Estimates, from a fitted model

For each compound: ML-estimated forbidden gap [eV]; ML-estimated energy of formation [eV/atom]; ML-estimated melting point [kelvins]
Ag1.5Al0.9Te1.5, 1.77 -0.36 1100
Ge0.07TePb0.93, 0.30 -0.34 1100
Zn0.95Ba0.05O, 3.17 -1.8 2000
Na0.15Ag0.85SbO3, 2.62 -1.3 1300
Cs2CuCl2Br2, 1.91 -1.6 670
Cs2BeO2, 4.06 -2.1 1100
Si0.96Sn0.04, 0.99 -0.02 1500
CsMnCl1.9Br1.1, 4.78 -1.8 880
LiGePN, 2.10 -0.42 1200
Pt0.04Te0.96 [P3221], 0.32 -0.04 710
Gd0.75Sc0.25Lu3S6, 2.16 -2.3 1800
SeTe3O, 1.09 -0.31 660
Ag2EuSnS4, 1.87 -0.9 1200
PrAlIn9Ga3Sb14, 0.36 -0.24 860
CsYO2, 4.78 -3.0 2000
MgHBr, 5.39 -1.1 870
H1.96F0.04, 13.55 0.00 29
LaMg2V0.85Ta0.15N4, 2.39 -1.2 1900
LiYS2, 3.60 -2.1 1800
iridium(III) iodide, 1.47 -0.22 830
GeS0.34Se0.66, 1.32 -0.31 870
Na2CeSb2S7, 1.55 -1.0 890
Cu1.45Li0.55SnS3 [#9], 1.34 -0.59 1100
Ba0.8Sr0.2ReH9, 3.52 -0.24 670
Cs6ZnSe4, 2.79 -1.3 980
Sc2Se5O13, 4.95 -1.7 910
Na0.5K0.5CuPO4, 2.73 -2.1 1200
Sr8In2Fe2N9, 0.79 -0.76 1500
CsSnCl2.3Br0.7, 2.50 -1.6 650
NaSn0.95Ti0.05AsS4 [#58], 2.01 -0.62 760
Zn0.6Mg0.4S [F-43m], 4.15 -1.3 1700
P0.95Sb0.05 [#64], 0.26 -0.02 870